ML estimates:

We ran ML-r2SCAN+rVV10 on amorphous Hf0.57Ti0.23Si0.14La0.06O1.97 (remark: a learned potential made the glass) and found that its density is 7.0 g/cm³.
When amorphous As48Nb52 is calculated with ML-r2SCAN+rVV10 (remark: a learned potential made the glass), the density is 7.1 g/cm³.
We ran ML-r2SCAN+rVV10 on amorphous Al0.78Si0.14Y0.08O1.57 (remark: a learned potential made the glass) and found that its density is 3.2 g/cm³.
We ran ML-r2SCAN+rVV10 on amorphous Si76Ni10Fe8Zr6 oxynitride with 77% N (remark: a learned potential made the glass) and found that its density is 3.5 g/cm³.
We ran ML-r2SCAN+rVV10 on amorphous Ge58S42 (remark: a learned potential made the glass) and found that its density is 3.9 g/cm³.
We ran ML-r2SCAN+rVV10 on amorphous Pb7Se32Si41Te20 (remark: a learned potential made the glass) and found that its density is 4.0 g/cm³.
We ran ML-r2SCAN+rVV10 on amorphous Hf66Ba34 oxide (remark: a learned potential made the glass) and found that its density is 7.7 g/cm³.
We ran ML-r2SCAN+rVV10 on amorphous Ge40S47Te13 (remark: a learned potential made the glass) and found that its density is 3.7 g/cm³.
We ran ML-r2SCAN+rVV10 on amorphous As14Ge7Se21Te58 (remark: a learned potential made the glass) and found that its density is 5.2 g/cm³.
When amorphous S37Si13Te50 is calculated with ML-r2SCAN+rVV10 (remark: a learned potential made the glass), the density is 4.1 g/cm³.
When amorphous Hf45Ta44Sc11 oxide is calculated with ML-r2SCAN+rVV10 (remark: a learned potential made the glass), the density is 8.2 g/cm³.
We ran ML-r2SCAN+rVV10 on amorphous TiScOxNy (Ti:Sc = 88:12, O:N = 50:50) (remark: a learned potential made the glass) and found that its density is 4.2 g/cm³.
We ran ML-r2SCAN+rVV10 on amorphous As22Si39Te39 (remark: a learned potential made the glass) and found that its density is 4.2 g/cm³.
When amorphous P0.47Zr0.35Al0.18O2.145 is calculated with ML-r2SCAN+rVV10 (remark: a learned potential made the glass), the density is 3.4 g/cm³.
When amorphous In0.49Sn0.31Al0.2O1.655 is calculated with ML-r2SCAN+rVV10 (remark: a learned potential made the glass), the density is 6.2 g/cm³.
We ran ML-r2SCAN+rVV10 on amorphous Ge36As44Bi20 (remark: a learned potential made the glass) and found that its density is 6.0 g/cm³.
We ran ML-r2SCAN+rVV10 on amorphous Pb0.75Te0.25O1.25 (remark: a learned potential made the glass) and found that its density is 7.5 g/cm³.
We ran ML-r2SCAN+rVV10 on amorphous SiLaHfOxNy (Si:La:Hf = 71:22:7, O:N = 50:50) (remark: a learned potential made the glass) and found that its density is 4.3 g/cm³.
We ran ML-r2SCAN+rVV10 on amorphous SiHfOxNy (Si:Hf = 87:13, O:N = 25:75) (remark: a learned potential made the glass) and found that its density is 3.9 g/cm³.
When amorphous HfSiZrOxNy (Hf:Si:Zr = 69:24:7, O:N = 58:42) is calculated with ML-r2SCAN+rVV10 (remark: a learned potential made the glass), the density is 8.1 g/cm³.
We ran ML-r2SCAN+rVV10 on amorphous Sb72Sn21Ga7 oxide (remark: a learned potential made the glass) and found that its density is 5.9 g/cm³.
We ran ML-r²SCAN on amorphous B30Cr15Nb55 (remark: a learned potential made the glass) and found that its density is 7.4 g/cm³.
When amorphous Pb43Nb25Cu17N15 is calculated with ML-r²SCAN (remark: a learned potential made the glass), the density is 8.9 g/cm³.
We ran ML-r²SCAN on amorphous B13Cr26N61 (remark: a learned potential made the glass) and found that its density is 4.4 g/cm³.